Rough figures, taken from calculations and perturbed at random

Q: What does approximate HSE give for aluminum on a lattice site adjacent to nitrogen on a lattice site in cubic carbon [Fd$\bar{3}$m]?
A: The (0/−1) thermodynamic transition level below the conduction band edge is 0.93 eV.